LiZr4SbO4 [R-3m]
functional: ML-r²SCAN
shear elastic modulus: 69 GPa

ScNbB₇As₃ [Amm2], neutral arsenic vacancy, under arsenic-rich conditions
functional: ML-r²SCAN
formation energy E_f: 2.97 eV

CdBaO₂ [Pna2₁]
functional: ML-HSE
high-frequency dielectric constant: 3.72

LiY₂AgTe₄ [P2/m], (101̄) surface plane
functional: ML-r2SCAN+rVV10
surface energy per unit area: 0.47 J m⁻²